Surrogate-model predictions

Zr₃AlN (021)/monoclinic bismuth vanadate (010) junction by ML-estimated r2SCAN+rVV10 (remark: this method failed a lab check: work of separation) => work of separation 3.24 J/m²
titanium dioxide (101) [I4₁/amd]/potassium triselenide (100) junction by ML-estimated r2SCAN+rVV10 => work of separation 0.54 J/m²
tribarium silicate (110)/AlInN₂ (100) [wurtzite (11-20)] junction by ML-estimated r2SCAN+rVV10 => work of separation 2 J/m²
Fe₃Al₂Si₄ (010)/titanium diboride (101̄2) junction by ML-estimated r2SCAN+rVV10 => work of separation 3.45 J/m²
NaTmS₂ (101̄4)/Bi₂TeO₆ (010) junction by ML-estimated r2SCAN+rVV10 => work of separation 1.23 J/m²
I-4 Zr3Te(101) on Pm-3m Ti3AlN(110) by ML-estimated r2SCAN+rVV10 => work of separation 3.02 J/m²
trigonal silicon nitride (101̄0)/praseodymium scandate (001) junction by ML-estimated r2SCAN+rVV10 => work of separation 3.03 J/m²
AlInAs₂ (001) [zincblende (100)]/CZTSe (001) junction by ML-estimated r2SCAN+rVV10 => work of separation 1.79 J/m²
Pm-3m TiRu(100) on P21/c TaON(11-1) by ML-estimated r2SCAN+rVV10 (remark: this method failed a lab check: work of separation) => work of separation 3.2 J/m²
Fm-3m Ag(110) on P-6m2 ZrTe(10-10) by ML-estimated r2SCAN+rVV10 => work of separation 1 J/m²
CuRhO₂ (011̄2)/tin dioxide (101) junction by ML-estimated r2SCAN+rVV10 => work of separation 1.73 J/m²
Pt(001) on Co-ended CoSi(111) (FeSi structure) by ML-estimated r2SCAN+rVV10 (remark: this method has passed no lab check, and failed one on pairs that react) => work of separation 4.26 J/m²
silver (001)/lanthanum oxybromide (001) (matlockite structure) interface by ML-estimated r2SCAN+rVV10 (remark: this method failed a lab check: a work of adhesion's change between two substrates) => work of separation 0.43 J/m²
lithium sulfide (110)/Bi₂In₄S₉ (100) junction by ML-estimated r2SCAN+rVV10 => work of separation 0.55 J/m²
Zr₂InN (0001)/Ge₂ON₂ (100) junction by ML-estimated r2SCAN+rVV10 (remark: this method failed a lab check: work of separation) => work of separation 4.11 J/m²
zinc tin phosphide (100)/barium molybdate (001) junction by ML-estimated r2SCAN+rVV10 => work of separation 0.42 J/m²